Approximate values from a learned model for materials that may not exist (not simulated directly):

| formula | symmetry | method | transverse acoustic velocity [km/s] |
|---|---|---|---|
| MnAg | P-3 | ML-r²SCAN | 2.0 |